Q: What does ML-r²SCAN give for Pd15Ag4 (space group No. 220)?
A: The cohesive energy with spin-orbit coupling is 3.90 eV/atom.

Q: What does ML-r²SCAN+rVV10 with HSE06 band edges give for trigonal Se(10-10) on a rhombohedral RbLaS2(0001) substrate?
A: The conduction offset (film less substrate) is -2.57 eV.